crystal	space group	system	functional	remark	result
Mg2Be3Sn5P10 (201)	Pcca, no. 54	-	ML-RPBE	-	ΔE_ads(OH) at the RPBE level -0.65 eV
Ni3Co/ZrO2 interface	-	-	ML-r2SCAN meta-GGA	a learned potential made the glass; this method failed a lab check	effective work function of the metal on the dielectric 4.38 eV
Ta2N(10-10) (P-31m)/GeS(001) (Pnma) junction	-	-	ML-r2SCAN+rVV10	this method failed a lab check	interfacial work of separation 2.31 J m⁻²
LaAg4HfAl2	R-3m	-	ML-r2SCAN meta-GGA	-	ħω_p 3.82 eV
Nb5Si3(100) (I4/mcm)/Sb2TeSe2(0001) (R3m) junction	-	-	ML-r2SCAN+rVV10	this method failed a lab check	interfacial work of separation 2.27 J m⁻²
Rb2Ge2Se5	P-43m, no. 215	-	ML-r2SCAN+rVV10	-	average lattice thermal conductivity κL at room temperature without isotope scattering (Boltzmann transport equation, r2SCAN) 0.320 W/mK
MgNiMnO4	C2/c, no. 15	-	ML-PBEsol+U	-	static relative permittivity 11.0
AgMnSbS3	P212121, no. 19	point defect V_Ag	ML-r2SCAN with HSE06 band edges	further charges may be stable	acceptor level (0/-) above Ev 0.13 eV
SrLi9Ga3B8O22	P-1	-	ML-r2SCAN meta-GGA	-	G-modulus 42.4 GPa
CH5PbO4P	Pnma, no. 62	-	ML-r2SCAN+rVV10	-	mh 1.86 m_e
In0.1875Ga0.8125As0.375Sb0.625/GaSb on GaSb(001)	-	-	ML-HSE06 with spin–orbit coupling	this method failed a lab check	valence band step from the second layer to the first layer -0.09 eV
Ti3VCr4N5	I4/m, no. 87	-	ML-r2SCAN meta-GGA	-	estimated band gap Eg 0.00 eV
MgBeTe2	P3221	-	ML-r2SCAN and r2SCAN+rVV10	-	electronic contribution to the dielectric constant 6.64
InGa2N3	P63mc, no. 186	-	ML-r2SCAN meta-GGA	-	bulk modulus 174 GPa
BL TaInS3	-	-	ML-r2SCAN+rVV10	this method failed a lab check	work of adhesion 0.303 J m⁻²
amorphous Ge24Sb10Si34Te32	-	-	ML-r2SCAN with HSE06's shift	a learned potential made the glass; this method failed a lab check	estimated Tauc gap 0.59 eV
Fm-3m MgO(100) on P42/mnm GeO2(110)	-	-	ML-r2SCAN+rVV10	this method failed a lab check	interfacial work of separation 0.71 J m⁻²
Fm-3m CdO(100) on Pnma GdAlO3(100)	-	-	ML-r2SCAN+rVV10	this method failed a lab check	interfacial work of separation 1.27 J m⁻²
Zn4Ga5Al3O16	R3m, no. 160	-	ML-r2SCAN meta-GGA	-	mh 4.3 m_e
TmCuMo2O8	C2/c, no. 15	-	ML-r2SCAN meta-GGA	-	average lattice thermal conductivity κL at room temperature without isotope scattering (Boltzmann transport equation, r2SCAN) 2.38 W/mK
InNiMoO4	Imma, no. 74	-	ML-HSE06 hybrid DFT	-	estimated band gap Eg 1.69 eV
CaIr3As	P4/nmm, no. 129	-	ML-r2SCAN meta-GGA	-	intrinsic resistivity at 300 K 44.8 μΩ cm
interface of YSc0.75Ga0.25O3 with LaIn0.5Al0.5O3 on a (001) BiGa0.75Sc0.25O3 substrate	-	-	an ML model of a dielectric-dependent hybrid with spin–orbit coupling	this method failed a lab check	valence band step from the second layer to the first layer 0.08 eV
La6TmTe5	C2/m, no. 12	-	ML-r2SCAN+rVV10	-	heat of formation -1.58 eV/atom